scandium (0001)/lithium chloride (110) (rock salt structure)
functional: ML-r²SCAN+rVV10
remark: this method failed a lab check
work of separation: 0.8 J/m²

vanadium (110)/tungsten disilicide (001) (molybdenum disilicide structure)
functional: ML-r²SCAN+rVV10
remark: this method failed a lab check
work of separation: 4.9 J/m²

gallium (010)/nickel germanide (210) (MnP structure)
functional: ML-r²SCAN+rVV10
remark: this method failed a lab check
work of separation: 2.0 J/m²

gold (111)/cobalt monosilicide (001) (FeSi structure)
functional: ML-r²SCAN+rVV10
remark: this method failed a lab check
work of separation: 2.5 J/m²

CuZn (110)/molybdenum mononitride (10−10) (δ-MoN structure)
functional: ML-r²SCAN+rVV10
remark: this method failed a lab check
work of separation: 1.9 J/m²

aluminum (001)/magnesium fluoride (110) (rutile structure)
functional: ML-r²SCAN+rVV10
remark: this method failed a lab check
work of separation: 0.4 J/m²

Au(111) on BaSO4(001) (baryte structure)
functional: ML-r²SCAN+rVV10
remark: this method failed a lab check
work of separation: 0.4 J/m²

cobalt (0001)/rhenium diboride (10−10) (rhenium diboride structure)
functional: ML-r²SCAN+rVV10
remark: this method failed a lab check
work of separation: 4.7 J/m²